A machine-learned model estimated all of the following values to approximate the stated functional; they are not calculations or measurements. Some random noise has been added.

For reference, the ML-DFT (r2SCAN) interface segregation energy for one Mo atom in an interstitial position at the interface of Ti5Si3 on Ge(001) (remark: an idealized interface) is -4.0 eV.
Going by ML-DFT (r2SCAN), the solute segregation energy (energy with the dopant at its preferred interface site less that with it in the semiconductor) for an interstitial H atom at the interface of Zr0.9Y0.1O1.95 on Si(001) (remark: an idealized interface; a learned potential made the glass) should be about -0.7 eV.
The ML-hybrid DFT (HSE06) functional places the pair binding energy (energy released on pairing) for neutral pair from neutral constituents for interstitial Al next to interstitial Ru in ZrSiO4 (I41/amd) at -0.5 eV.
Going by ML-hybrid DFT (HSE06), the binding energy of the complex (neutral defects, isolated defects minus complex) for the Li–C complex (Li_B–C_N) in c-boron nitride should be about 0.7 eV.
Here the sequential binding energy (energy with which the preformed neutral cluster holds one further neutral interstitial) for the Mg2V complex in Si-I after capturing one S atom in an interstitial position is given by ML-hybrid DFT (HSE06) as about 4.5 eV.
At the ML-r2SCAN+rVV10 level, the relaxed work of adhesion for the Pt(001)/Li-terminated LiAlO2(101) (γ-LiAlO2 structure) interface with S at 3/4 monolayer coverage (remark: this method failed a lab check: a work of adhesion's change between two substrates) is 0.61 J m⁻².
Property: relaxed separation energy per unit area; system: a layer of La(111) on a substrate of Ti2N(101) (anti-rutile structure) with Cl at a coverage of 1.44 ML sandwiched between them (remark: this method has passed no lab check, and failed one on pairs that react); ML-r2SCAN+rVV10 value: 1.1 J m⁻².
At the ML-r2SCAN+rVV10 level, the work of separation for AlN(11-20) (wurtzite structure) covered first with 7.5 O atoms per square nanometre and then with Re(0001) (remark: this method failed its lab check) is 1.6 J m⁻².
The entry for a single vanadium interstitial at the plane of contact between Cr and Si(001) (remark: an idealized interface) records the ML-DFT (r2SCAN) bulk-to-interface segregation energy as -2.4 eV.
Modelling TaB (relaxed from COD 2310099) on Si(110) with a single Al atom replacing Si at the interface (remark: an idealized interface) with ML-DFT (r2SCAN), one finds that the interfacial segregation energy (energy at the preferred interface site, taking the semiconductor interior as zero) is -1.4 eV.
With exchange and correlation described by ML-hybrid DFT (HSE06), the binding energy for neutral defects (energy cost of separating the pair) for the (Niᵢ–Na_Hf) defect complex in ferroelectric orthorhombic HfO₂ is 6.3 eV.
The ML-hybrid DFT (HSE06) prediction for the association energy for neutral defects (positive if bound) of a Ni-vacancy complex in elemental silicon-I is 2.10 eV.
Question: For interstitial C next to interstitial W in zinc-blende GaP (F-43m), what is the pairing energy (neutral pair from neutral constituents, energy cost of separating the pair) in ML-hybrid DFT (HSE06)? Answer: 2.7 eV.
For Al at an interstitial site at the Ge(111) face beneath a layer of Zr2Rh (remark: an idealized interface), the segregation energy per atom (most stable interface position minus a position inside the semiconductor) at the ML-DFT (r2SCAN) level of theory is -2.9 eV.
The segregation energy (minimum dopant energy over interface sites minus its energy within the semiconductor) obtained with ML-DFT (r2SCAN) for Bi occupying one Si site at the interface between Lu and Si(111) (remark: an idealized interface) is -1.9 eV.
Q: What is the ML-DFT (r2SCAN) best-site segregation energy (interface minus semiconductor interior) for the P-on-Si substitution at the plane of contact between NbNi3 and Si(001) (remark: an idealized interface)? A: -0.8 eV.
